Surrogate-model predictions

With ML-predicted r2SCAN, we obtain for S_C–V_C pair in charge state 0 in 4H-SiC a rate-limiting migration barrier of 3.62 eV.
Calculations on a Sc_Si substitution next to a Se_N substitution in β-Si3N4 with estimated HSE06 (remark: shallow levels aren't counted) yield a ε(+1/0) − E_V of 0.41 eV.
With ML-HSE06, we obtain for diffusing Mn interstitials in the +1 charge state in LaAlO3 (rhombohedral) a migration energy of 1.47 eV.
With ML-HSE06, we obtain for one C atom in place of a host Hf atom immediately neighbouring Si on the Hf sublattice in Hf0.5Zr0.5O2 in hafnia's polar orthorhombic form, with Hf and Zr in alternate (001) planes (remark: shallow levels aren't counted) a +1/0 charge-state transition energy above the VBM of 1.14 eV.
Calculations on Re(C) diffusing via V(C) [+1] in C (diamond-cubic) with surrogate r2SCAN yield a rate-limiting migration barrier of 7.99 eV.
Calculations on the Al_Si-Nb_Si complex in orthorhombic Si2N2O with surrogate HSE06 yield a binding energy (positive if they attract) (between neutral defects) of 3.36 eV.
Calculations on the first-neighbour pair formed by a single Sc atom replacing Zn and Sn substituting for Ga in crystalline InGaZnO4, with Ga and Zn ordered in rows with ML-HSE06 yield a binding energy with the Fermi level at the conduction band's bottom of -0.28 eV.
With surrogate HSE06, we obtain for a sodium interstitial beside a titanium atom occupying a hafnium site in monoclinic HfO2 in P21/c a binding energy for Ti_Hf(0) + Na_i(+1) → Ti_Hf–Na_i(+1) of 0.38 eV.
With ML-HSE06, we obtain for Ag at a Ga site paired with a Cu_i interstitial in wurtzite GaN a reaction energy gain for Ag_Ga(-2) + Cu_i(+1) → Ag_Ga–Cu_i(-1) of 1.62 eV.
With ML-predicted HSE06, we obtain for a complex of a C atom occupying an In site and a H_i interstitial in zinc-blende InP a binding energy associated with C_In(-1) + H_i(+1) → C_In–H_i(0) of 2.23 eV.
With ML-predicted HSE06, we obtain for the first-neighbour pair formed by Cd substituting for Al and a vacancy on the Al sublattice in wurtzite AlN (remark: shallow levels aren't counted) a E(+1/0) − E_VBM of 0.97 eV.
With estimated r2SCAN, we obtain for diffusing Y interstitials in the +3 charge state in TiO2 (anatase) a diffusion barrier of 1.21 eV.
With ML-HSE06, we obtain for Cd_int in the 0 charge state in HfSiO4 (zircon-type) an energy barrier for diffusion (excluding formation) of 0.31 eV.
With ML-HSE06, we obtain for Ag substituting for Zr next to Zn on the Zr site in monoclinic ZrO2 a binding energy of the -5 complex of -0.75 eV.
With ML-HSE06, we obtain for Cd in place of one Sn atom next to a F_i interstitial in rutile SnO2 a neutral-state association energy of 0.77 eV.
With ML-predicted HSE06, we obtain for As on Si's site next to Sr on Ge's site in zinc-blende SiGe (an ordered alloy) (remark: shallow levels aren't counted) a transition level above valence band (+1/0) of 0.36 eV.
With ML-HSE06, we obtain for one N atom in an interstitial position paired with the Fe interstitial at nearest-neighbour distance in silicon an energy gain upon Fe_i(+1) + N_i(0) → Fe_i–N_i(+1) of 1.27 eV.
Calculations on Bi atom at an interstitial site, q = -1 in ZnS in F-43m (zinc-blende) with surrogate HSE06 yield a migration energy of 0.98 eV.
With ML-predicted HSE06, we obtain for a Be atom at an interstitial site beside substitutional Sc on the Ga sublattice in zinc-blende GaP (remark: shallow levels aren't counted) a transition level above valence band (+2/0) of 1.26 eV.
With ML-HSE06, we obtain for substitutional Mo on the Ga sublattice beside Cl at an O site in β-Ga2O3 a complex binding energy for total charge +2 of -0.56 eV.
With estimated HSE06, we obtain for a C atom occupying an O site next to Ta in place of one In atom in bixbyite In2O3 in Ia-3 a defect-pair binding energy for C_O(+2) + Ta_In(+2) + 3 e⁻ → C_O–Ta_In(+1) of 0.5 eV.
With ML-predicted r2SCAN, we obtain for the -2 state of the interstitial S atom in CaF2 in Fm-3m (fluorite-type) an activation energy for migration of 0.92 eV.
Calculations on the +2 state of C_As with a neighbouring V_As in GaAs (zinc-blende) with ML-HSE06 yield an activation energy for migration of 2.33 eV.
With ML-predicted HSE06, we obtain for an oxygen atom occupying a selenium site beside an arsenic atom occupying a tungsten site in 2H-WSe2 a binding energy (positive if they attract) (As_W(-1) + O_Se(0) → As_W–O_Se(-1)) of 0.16 eV.
With surrogate HSE06, we obtain for a nearest-neighbor pair of a vacancy on the O site and Zn at a Si site in quartz (SiO2) in P3221 (remark: shallow levels aren't counted) an energy of the +2/+1 transition above the valence band top of 0.19 eV.
With ML-HSE06, we obtain for Li on Al's site next to interstitial Cl in theta-Al2O3 (remark: shallow levels aren't counted) an energy of the -1/-2 transition below the conduction band bottom of 2.76 eV.
With ML-r2SCAN, we obtain for Pt_i carrying total charge +2 in BAs (zinc-blende) a migration enthalpy of 1.78 eV.
With ML-estimated HSE06, we obtain for Mn substituting for Y paired with the O_i defect at nearest-neighbour distance in bixbyite Y2O3 a E_B (neutral) of 0.76 eV.
With ML-predicted HSE06, we obtain for a nearest-neighbor pair of Li in place of one Ge atom and La substituting for Ge in argutite (GeO2) a binding energy for all-neutral constituents of 2.34 eV.
With surrogate HSE06, we obtain for the 1NN complex of one Fe atom in place of a host Mg atom with the Cu interstitial in MgO in Fm-3m a fixed-charge binding energy (q = +1) of 0.57 eV.
With ML-estimated HSE06, we obtain for the nearest-neighbour pair of one Cu atom in an interstitial position and Sr occupying one Mo site in molybdenite (MoS2) in P63/mmc (remark: shallow levels aren't counted) a transition level below conduction band (+1/0) of 1.39 eV.
With ML-estimated r2SCAN, we obtain for migration of interstitial iron in ZnSe in F-43m (zinc-blende, charge +1) a migration barrier of 0.36 eV.